We used a machine-learned model to estimate what the named method would give for every value below; these are not calculations or measurements. Some random noise has been added.

For Br replacing Ge paired with interstitial Pt in zincblende Si₀.₅Ge₀.₅ (atomically ordered alloy), the binding energy (positive if they attract) (between neutral defects) expected from ML-predicted HSE06 is 2.5 eV.
The ML-predicted HSE06 result for the binding energy of the complex (positive = bound) for neutral pair from neutral constituents of the Cu–Hf complex (Cu_{i}–Hf_{i}) in zinc blende Si0.5Ge0.5 (F-43m, no. 216, compositionally ordered alloy) is about 0.4 eV.
For a barium–tantalum defect pair (Ba_Ge–Ta_Ge) in Ge, the ML-predicted HSE06 pairing energy for neutral pair from neutral constituents (energy cost of separating the pair) is 2.6 eV.
For the binding energy (positive if they attract) (between neutral defects) of a pair made of Sb on a lattice site and an interstitial C atom (Sb$_{\mathrm{Ge}}$–C$_{\mathrm{i}}$) in diamond-cubic germanium (Fd$\bar{3}$m), ML-predicted HSE06 yields 0.43 eV.
The table lists the ML-predicted HSE06 E_b (neutral defects, positive means attraction) for Mg on Ge's site next to interstitial Ta in zinc-blende SiGe (F-43m, an ordered alloy) as about 2.0 eV.
We consider Al at an interstitial site added to a monovacancy with two As substituted in its first shell in diamond cubic Si (remark: all defects neutral), for which the ML-predicted HSE06 interstitial trapping energy is 5.3 eV.
The value we adopt for the ML-predicted HSE06 binding energy (positive if they attract) (between neutral defects) of the Zn-Al pair (Zn_Si–Al_i) in zinc-blende Si0.5Ge0.5 (alloy with ordered site occupancy) is 2.3 eV.
If you need the binding energy of the complex (energy released on pairing) for neutral defects for a nearest-neighbor S<sub>i</sub>–Pd<sub>i</sub> pair in zinc blende SiGe (long-range-ordered alloy), ML-predicted HSE06 gives about 0.8 eV.
For a N substitutional on Ge adjacent to a vanadium substitutional on Ge in zinc-blende Si0.5Ge0.5 (an ordered alloy), we find the ML-predicted HSE06 binding energy for neutral defects (positive means attraction) to be 0.96 eV.
The table lists the ML-predicted HSE06 capture energy (drop in energy on adding one neutral interstitial to the neutral cluster) for the vacancy-dopant cluster Sb4V in diamond cubic silicon (Fd-3m) with Mo at an interstitial site attached as 1.4 eV.
Here the binding energy E$_{b}$ (energy cost of separating the pair) for neutral pair from neutral constituents for a rhenium–copper defect pair (Re$_{\mathrm{Ge}}$–Cu$_{\mathrm{i}}$) in diamond-cubic Ge is given by ML-predicted HSE06 as about 1.47 eV.
The short answer is that the ML-predicted HSE06 binding energy Eb (positive means attraction) for neutral pair from neutral constituents for Pt on Ge's site next to interstitial O in diamond-cubic Ge (Fd-3m) is 0.11 eV.
Here the pair binding energy for neutral defects (positive if bound) for the Nbᵢ–Sr(Ge) center in germanium is given by ML-predicted HSE06 as 2.6 eV.
ML-predicted HSE06 | La on Ge's site next to interstitial O in zinc-blende SiGe (F-43m, an ordered alloy) | E_bind for neutral defects (positive if bound) | 1.91 eV
Applied to Ge (germanium) containing one Ni atom in an interstitial position attached to a monovacancy with four Bi substituted in its first shell, ML-predicted HSE06 gives the capture energy (drop in energy on adding one neutral interstitial to the neutral cluster) as about 1.1 eV.
Density functional theory with ML-predicted HSE06 puts the association energy (isolated defects minus complex) for neutral pair from neutral constituents for the (O$_{Ge}$ + La$_{Ge}$) complex in zinc blende SiGe (ordered alloy) at 3.1 eV.
